Approximate values from a learned model for possibly hypothetical materials (not calculations):

With ML-r²SCAN+D3, we obtain for a-Se₆₇Ga₂₀As₁₃ (remark: a learned potential made the glass) a formation energy of -0.27 eV/atom.